# Surrogate-model predictions for possibly hypothetical materials (not first-principles results)

- Sr$_3$Mn$_2$Zn$_2$As$_4$ [#164]: ML-r²SCAN (remark: without LO-TO splitting) highest optical phonon frequency at Γ 224 cm-1
- Li2Tl2Sn3Br10 [R-3m]: ML-r²SCAN+rVV10 (remark: without LO-TO splitting) highest optical phonon frequency at Γ 280 cm-1
- RbH$_2$PO$_2$ (rubidium phosphinate) [#156]: ML-r²SCAN (remark: without LO-TO splitting) highest optical phonon frequency at Γ 2502 cm-1
- Nb$_{14}$S$_5$ [#62]: ML-r²SCAN (remark: without LO-TO splitting) highest optical phonon frequency at Γ 398 cm-1
- Mn$_3$Zn$_3$Ga$_6$Te$_2$S$_{13}$ [#36]: ML-r²SCAN (remark: without LO-TO splitting) highest optical phonon frequency at Γ 372 cm-1
- In$_3$Te$_4$Ru$_2$Br$_9$ [#139]: ML-r²SCAN (remark: without LO-TO splitting) highest optical phonon frequency at Γ 265 cm-1
- LiZrCO6 [C2/c]: ML-r²SCAN (remark: without LO-TO splitting) highest optical phonon frequency at Γ 1515 cm-1
- Ga$_2$Si$_4$O$_{10}$(O$_2$) [#2]: ML-r²SCAN+rVV10 (remark: without LO-TO splitting) highest optical phonon frequency at Γ 1181 cm-1
- Cu(NH$_2$)F [#107]: ML-r²SCAN (remark: without LO-TO splitting) highest optical phonon frequency at Γ 3381 cm-1
- Ba3ZnLa5O10(PO4) [Pmn21]: ML-r²SCAN (remark: without LO-TO splitting) highest optical phonon frequency at Γ 939 cm-1
- Ba6Nd2SmSb3O18 [Cc]: ML-r²SCAN (remark: without LO-TO splitting) highest optical phonon frequency at Γ 749 cm-1
- Na2ZnSn2O6 [Fdd2]: ML-r²SCAN+rVV10 (remark: without LO-TO splitting) highest optical phonon frequency at Γ 656 cm-1
- NaNdY$_6$Te$_2$Se$_9$ [#166]: ML-r²SCAN+rVV10 (remark: without LO-TO splitting) highest optical phonon frequency at Γ 226 cm-1
- ZnFeInO$_4$ [#91]: ML-r²SCAN+U (remark: without LO-TO splitting) highest optical phonon frequency at Γ 652 cm-1
- ScFe$_4$Al$_8$ [#139]: ML-r²SCAN (remark: without LO-TO splitting) highest optical phonon frequency at Γ 407 cm-1
- Na$_2$SiS$_3$ [#71]: ML-r²SCAN+rVV10 (remark: without LO-TO splitting) highest optical phonon frequency at Γ 596 cm-1